Output of a DFT surrogate

We ran ML-r²SCAN+rVV10 on the TlHAs₂O₇(001) surface (space group P2₁/c) and found that its ionization potential is 8.29 eV. We ran ML-r²SCAN on the Ba₂MgIrO₆(101̄1) surface (space group P3̄m1) and found that its ionization potential is 3.64 eV.